glassy GaInBTe (atomic ratio Ga:In:B:Te = 36:22:14:28) by ML-r²SCAN+rVV10 (remark: a learned potential made the glass) => E_form -0.1 eV atom⁻¹
glassy Si–Al–B–O–N (24.9 at.% Si, 13.5 at.% Al, 5.2 at.% B, 13.5 at.% O and 42.9 at.% N) by ML-r²SCAN+rVV10 (remark: a learned potential made the glass) => E_form -1.5 eV atom⁻¹
glassy AlCNH (atomic ratio Al:C:N:H = 41:20:7:32, mass density 1.856 g cm⁻³) by ML-r²SCAN+rVV10 (remark: a learned potential made the glass) => E_form -0.3 eV atom⁻¹
amorphous Al49Sn43Mo8 oxide by ML-r²SCAN+rVV10 (remark: a learned potential made the glass) => E_form -2.4 eV atom⁻¹
amorphous Si73B18Ti9 oxide by ML-r²SCAN+rVV10 (remark: a learned potential made the glass) => E_form -2.9 eV atom⁻¹
amorphous B65La35 oxide by ML-r²SCAN+rVV10 (remark: a learned potential made the glass) => E_form -3.1 eV atom⁻¹
non-crystalline MoCuP (atomic ratio Mo:Cu:P = 56:40:4) by ML-r²SCAN (remark: a learned potential made the glass) => E_form 0.3 eV atom⁻¹
amorphous As31Ge50Te19 by ML-r²SCAN+rVV10 (remark: a learned potential made the glass) => E_form 0.1 eV atom⁻¹
glassy AsBTeS (atomic ratio As:B:Te:S = 21:33:27:19) by ML-r²SCAN+rVV10 (remark: a learned potential made the glass) => E_form -0.1 eV atom⁻¹
amorphous Fe92Si8 oxide by ML-r²SCAN+rVV10 (remark: a learned potential made the glass) => E_form -2.1 eV atom⁻¹
glassy Ga–In–Lu–O (17.2 at.% Ga, 15.6 at.% In, 7.2 at.% Lu and 60 at.% O) by ML-r²SCAN+rVV10 (remark: a learned potential made the glass) => E_form -2.2 eV atom⁻¹
glassy In–Ga–Ge–O (20.8 at.% In, 14.9 at.% Ga, 3.5 at.% Ge and 60.7 at.% O) by ML-r²SCAN+rVV10 (remark: a learned potential made the glass) => E_form -1.9 eV atom⁻¹
non-crystalline FeP (atomic ratio Fe:P = 74:26) by ML-r²SCAN (remark: a learned potential made the glass) => E_form -0.2 eV atom⁻¹
amorphous Zr53Ti21Co16Mg10 oxide by ML-r²SCAN+rVV10 (remark: a learned potential made the glass) => E_form -3.3 eV atom⁻¹
amorphous Se85La15 oxide by ML-r²SCAN+rVV10 (remark: a learned potential made the glass) => E_form -1.4 eV atom⁻¹
glassy Sn–W–La–O (13.8 at.% Sn, 10.8 at.% W, 6.2 at.% La and 69.2 at.% O) by ML-r²SCAN+rVV10 (remark: a learned potential made the glass) => E_form -2.3 eV atom⁻¹